Machine-learning estimates, not calculations

crystal  system  functional  Fermi-level-dependent binding energy at mid-gap [eV]
monoclinic HfO2  one Fe atom in an interstitial position paired with S occupying one O site at nearest-neighbour distance  surrogate HSE06  0.38